Within ML-r2SCAN, Na4PaPu3S8 [R-3m] is found to have a B0 of 48 GPa.